The numbers that follow are not calculations or measurements: all are machine-learned estimates of what the specified method would give. Some random noise has been added.

Going by ML-predicted HSE06, the neutral-pair binding energy for a defect pair in GaSb (F-43m) with one Ti atom in an interstitial position next to Cu at an interstitial site should be about 0.5 eV.
We report the ML-predicted r2SCAN segregation energy for the W_i defect located at the Ge(001)/Cr boundary (remark: an idealized interface) as -3.7 eV.
ML-predicted HSE06 predicts the neutral-pair binding energy (positive when the pair is more stable than its separate neutral parts) for substitutional C on the O site and a single H atom replacing O in adjacent positions in the quartz-type GeO2 lattice to be 1.1 eV.
When the 1NN complex of one B atom in place of a host Ce atom with the Cr interstitial in fluorite CeO2 is treated with ML-predicted HSE06, the association energy (energy released on pairing, with all species neutral) is 3.5 eV.
In the case of the Pd interstitial at the buried interface of Y2In-covered Si(111) (remark: an idealized interface), the segregation energy per atom (most stable interface position minus a position inside the semiconductor) from ML-predicted r2SCAN is -2.62 eV.
For Pd(111) bonded to baddeleyite-type ZrO2(-111) with Cl at 2.3 atoms per nm² in between (remark: not checked against measurements), the work of adhesion (energy per area to part the interface into relaxed surfaces, leaving the impurity where the energy is lower) at the ML-predicted r2SCAN level of theory is about 0.1 J/m2.
In ML-predicted r2SCAN, the segregation energy (best interface site versus semiconductor bulk, negative values favour pile-up) associated with the Mo/Si(111) heterointerface hosting the Nb_i defect (remark: an idealized interface) is about -2.4 eV.
Our ML-predicted r2SCAN estimate of the energy of segregation (dopant at the optimal interface site minus dopant in the semiconductor) for Cr3Ge on Ge(111) with the Na interstitial at the interface (remark: an idealized interface) is about -1.83 eV.
The ML-predicted HSE06 prediction for the interstitial-to-cluster binding energy of one Ru atom in an interstitial position trapped by the dopant-decorated vacancy In2V in silicon (remark: all defects neutral) is about 2.5 eV.
The ML-predicted HSE06 data give the pairing energy (isolated neutral defects minus neutral pair, positive if bound) for SiGe (F-43m) with Hf on the Si sublattice sitting right next to Cr substituting for Si as 0.4 eV.
What does ML-predicted HSE06 give for the interstitial-to-cluster binding energy of an interstitial Fe atom bound to the vacancy-centred Sn3V cluster in Ge (Fd-3m) (remark: all defects neutral)? 1.5 eV.
For reference, the ML-predicted HSE06 binding energy for a defect pair in wurtzite ZnO with the Fe_i defect next to substitutional Cu on the Zn site (remark: all defects neutral) is 2.6 eV.
Question: For an interstitial Li atom immediately neighbouring one Cu atom in place of a host Hf atom in HfO2 (P21/c), what is the pair dissociation energy (energy needed to split the neutral pair into isolated neutral defects) in ML-predicted HSE06? Answer: 4.43 eV.
